Estimates from a network trained on simulations for known or invented materials

At the ML-r2SCAN level, a pair of Si_Au and Au_Si antisite defects in Si2H3Au6NO11 (Pnma) (charge: 0) shows a site-exchange energy for two neighboring atoms of 5.46 eV.

At the ML-r2SCAN level, the Sn–V exchange defect in TiNbVSn (P4/nmm) (charge: 0) shows a site-exchange energy for two neighboring atoms of 1.08 eV.

According to ML-r2SCAN, Ni and Ti on each other's sites in Sc10Ti3Ni16Sn2 (C2) (charge: 0) has a site-exchange energy for two neighboring atoms of 0.87 eV.

According to ML-r2SCAN, the V–Mn exchange defect in V4Mn5Si (P4/mmm) (charge: 0) has a site-exchange energy for two neighboring atoms of 0.13 eV.

According to ML-r2SCAN, a pair of Si_Ru and Ru_Si antisite defects in BaRu2Si2 (I4/mmm) (charge: 0) has a site-exchange energy for two neighboring atoms of 4.02 eV.

At the ML-r2SCAN level, a pair of Na_Cu and Cu_Na antisite defects in NaCuF3 perovskite (charge: 0) shows a site-exchange energy for two neighboring atoms of 1.17 eV.

According to ML-r2SCAN, a pair of In_Sn and Sn_In antisite defects in Y3PdIn3Sn2 (P-62m) (charge: 0) has a site-exchange energy for two neighboring atoms of 0.36 eV.

According to ML-r2SCAN, a pair of Mg_Ta and Ta_Mg antisite defects in Mg5Sc2Ta3B20 (Pnma) (charge: 0) has a site-exchange energy for two neighboring atoms of 1.76 eV.

According to ML-r2SCAN+U, a pair of Mg_Fe and Fe_Mg antisite defects in MgFe4O8 (R-3m) (charge: 0) has a site-exchange energy for two neighboring atoms of -0.09 eV.

At the ML-r2SCAN level, a pair of Fe_Ge and Ge_Fe antisite defects in Zr2FePt4Ge3 (P-4m2) (charge: 0) shows a site-exchange energy for two neighboring atoms of 0.57 eV.

According to ML-r2SCAN, Al and B on each other's sites in Fe3Al2B4 (Cmcm) (charge: 0) has a site-exchange energy for two neighboring atoms of 2.41 eV.

At the ML-r2SCAN level, a pair of La_Ba and Ba_La antisite defects in Ba3LaCu2O8 (Amm2) (charge: 0) shows a site-exchange energy for two neighboring atoms of -0.11 eV.

According to ML-r2SCAN, a pair of Cu_Ca and Ca_Cu antisite defects in CaYCuSeS2 (Cmcm) (charge: 0) has a site-exchange energy for two neighboring atoms of 2.07 eV.

According to ML-r2SCAN+rVV10, a pair of Zn_Mg and Mg_Zn antisite defects in Mg2HgZnS4 (I-42m) (charge: 0) has a site-exchange energy for two neighboring atoms of -0.07 eV.

According to ML-r2SCAN, Sr and Pd on each other's sites in SrPdCu (Imma) (charge: 0) has a site-exchange energy for two neighboring atoms of 2.38 eV.

According to ML-r2SCAN, a pair of Al_Mg and Mg_Al antisite defects in MgRuAl4 (Pmma) (charge: 0) has a site-exchange energy for two neighboring atoms of 0.72 eV.

At the ML-r2SCAN level, a pair of Au_Mn and Mn_Au antisite defects in CaAuMn (Pnma) (charge: 0) shows a site-exchange energy for two neighboring atoms of 0.56 eV.

According to ML-r2SCAN, a pair of Si_Mg and Mg_Si antisite defects in MgAl2SiO6 (Pc) (charge: 0) has a site-exchange energy for two neighboring atoms of 3.57 eV.

According to ML-r2SCAN, a pair of Cs_Te and Te_Cs antisite defects in CsTe2O6 (R-3m) (charge: 0) has a site-exchange energy for two neighboring atoms of 5.18 eV.

According to ML-r2SCAN, the Cr–V exchange defect in CrV3Se6 (R3) (charge: 0) has a site-exchange energy for two neighboring atoms of 0.15 eV.

At the ML-r2SCAN level, a pair of Zn_Ga and Ga_Zn antisite defects in ZnGa (P63/mmc) (charge: 0) shows a site-exchange energy for two neighboring atoms of 0.33 eV.

At the ML-r2SCAN+rVV10 level, Pt and Li on each other's sites in LiPt (Fm-3m) (charge: 0) shows a site-exchange energy for two neighboring atoms of 1.99 eV.

At the ML-r2SCAN level, a pair of Hf_Ge and Ge_Hf antisite defects in HfGeO4 (R3) (charge: 0) shows a site-exchange energy for two neighboring atoms of 1.37 eV.

According to ML-r2SCAN, a pair of Al_Hf and Hf_Al antisite defects in Hf2Rh3Al (P-3m1) (charge: 0) has a site-exchange energy for two neighboring atoms of 0.54 eV.